Estimates, from a fitted model

compound | ML-estimated band gap [electron volts]
Fe$_{0.99}$Co$_{0.01}$Te is 0.56
B$_{2}$O$_{2}$(SO$_{4}$) is 7.88
Cd3As2H4O10 is 4.14
ZnNbNO$_{2}$ is 2.42
LaB$_{4.25}$Ga$_{0.75}$O$_{9}$ is 6.53
Cs$_{4}$SnBr$_{6}$ is 3.64
Ce$_{6}$Zr$_{2}$S$_{3}$O$_{10}$ is 2.03
Sc$_{0.01}$In$_{1.99}$S$_{3}$ is 2.09
EuCdAs$_{0.96}$Br$_{0.04}$F is 1.22
Sc0.95Tl0.05CuS2 [P3m1] is 1.81
KInBr$_{3}$ is 2.85
Ba3AuBrO4 is 2.35
K$_{0.02}$Cs$_{0.98}$Cl is 8.12
AgGaSiS$_{4}$ is 3.44
Pb$_{0.4}$Ca$_{0.3}$Sr$_{0.3}$Cr$_{0.3}$Mo$_{0.7}$O$_{4}$ is 2.74
Eu$_{0.94}$Sr$_{0.06}$Se is 2.13
Li$_{2}$MgGeS$_{4}$ is 3.43
Ba$_{1.99}$Ca$_{0.01}$TbAlSe$_{5}$ [Cmc2$_{1}$] is 2.52
K$_{3}$Nd$_{5}$H$_{2}$O$_{10}$ is 4.85
GeSb$_{2}$Se$_{4}$ is 0.72
Al$_{3}$Ga$_{6}$Sb$_{2}$As$_{7}$ is 1.41
Pd0.1Mn0.9O2 is 0.99
CsGeTaS$_{5}$ is 1.86
BeAs [Pbca] is 1.03
LiZn$_{2}$GaSe$_{4}$ is 2.87
Ba8Sm2Ti4PdO20 is 2.52
CuIn$_{0.9}$Ga$_{0.1}$Se$_{2}$ is 1.06
Sr4Sb3 is 0.76
Na$_{2}$Sn$_{2}$Cd$_{3}$S$_{8}$ is 2.50
Ca$_{5}$Sn$_{2}$As$_{6}$ is 0.71
In0.3Ga0.37As0.7P0.63 is 0.94
InGaTe$_{3}$ is 1.06